Machine-learning estimates, not calculations

With ML-HSE06, we obtain for P on C's site next to a vacancy of C in 4H-SiC a complex binding energy for total charge -1 of 1.9 eV.
Calculations on a nearest-neighbor pair of substitutional Mn on the Zr sublattice and Cl on the O site in monoclinic ZrO2 with surrogate HSE06 yield a binding energy at E_F = the conduction band's bottom of 1.1 eV.
Calculations on a Mn_i interstitial beside Re at a Ga site in wurtzite GaN [P63mc] with ML-HSE06 yield a pair binding energy at total charge 0 of 1.28 eV.
Calculations on O replacing a Si atom paired with the O vacancy in alpha-quartz SiO2 with ML-predicted HSE06 yield a binding energy (positive if they attract) (O_Si(-2) + v_O(0) → O_Si–v_O(-2)) of 2.13 eV.